Predictions of a model fitted to DFT for real and hypothetical materials:

[ML-r2SCAN] Lu6SnSe5 (lutetium tin selenide) [C2/m, no. 12], V(Se)⁰, selenium-rich environment: defect formation enthalpy ΔHf = 4.33 eV
[ML-r²SCAN+D3] non-crystalline Ta–Ge–As–Te (5 at.% Ta, 16 at.% Ge, 41 at.% As and 38 at.% Te) (remark: a learned potential made the glass): predicted band gap excluding tail states = 1.12 eV
[ML-r2SCAN] Ga on CdZnTe2(110): specific interface energy γi = 0.54 J m⁻²
[ML-r2SCAN] Mg9Zr8SnO27 (magnesium zirconium tin oxide) [P-31m, no. 162]: ε_inf = 3.87
[ML-r2SCAN] NiAlGa intermetallic [Cmce, no. 64], (100) surface plane: surface energy = 1.34 J m⁻²
[ML-r2SCAN] NbSi3 deposited on Al2O3, interfacial oxygen 7 nm⁻² (remark: a learned potential made the glass; this method failed a lab check): effective workfunction Φ_eff = 4.40 eV
[ML-r2SCAN] palladium(10-11) surface [P63/mmc, no. 194]: surface energy = 1.64 J m⁻²
[ML-r2SCAN] RaGe2O5 [P-1]: G = 43.8 GPa